Estimates from a network trained on simulations for real and hypothetical materials (not first-principles results):

Within ML-r²SCAN+rVV10, ScTi3NbAl3Bi (P4mm) is found to have a plasma frequency of 2.64 eV. Within ML-HSE06 hybrid DFT, amorphous Ge28Te48Se24 (remark: a learned potential made the glass) is found to have an estimated gap without tail states of 1.49 eV. Within ML-r2SCAN meta-GGA, a neutral vacancy on the H sublattice (VH) in C10H12AgN3O6 (P-1) (H-rich) is found to have a defect formation energy of 1.80 eV. an a-Al0.7B0.3O1.5 gate dielectric on Si was studied in ML-r²SCAN with hybrid band edges (remark: a learned potential made the glass; this method failed a lab check), where its electron barrier equals 1.99 eV. BiIn3S6 (Pnma) was studied in ML-r²SCAN+rVV10, where its energy of formation equals -0.68 eV per atom. Within ML-HSE06 + spin-orbit coupling, the InxGa1−xAs (x = 0.5625)–AlAs1−xPx (x = 0.4375) heterointerface on a (001) In0.0625Al0.9375As substrate (remark: this method failed a lab check) is found to have an electron barrier from the first layer into the second of 0.34 eV. Within ML-r2SCAN meta-GGA, a (1 0 0) slab of LaRuAsN (P4/nmm) is found to have a work function of 3.23 eV. CsRbZnH2Pt (P-1) was studied in ML-r²SCAN+rVV10, where its hole mass equals 2.00 m_e. Within ML-RPBE, the (001) surface of Ni3Ir5 (Cmmm) is found to have an adsorption energy of S by RPBE of -2.05 eV. Within ML-r²SCAN+rVV10, amorphous Hf0.57Ta0.29Ti0.14Ox (remark: a learned potential made the glass) is found to have a density of 8.28 g/cm³. Within ML-r2SCAN meta-GGA, the (001) surface of SiHf11O24 (P1) is found to have a surface energy of 1.37 J/m². Within ML-r²SCAN+rVV10, amorphous Si0.62Ba0.24Na0.14Ox (remark: a learned potential made the glass) is found to have a Young's modulus of 53 GPa.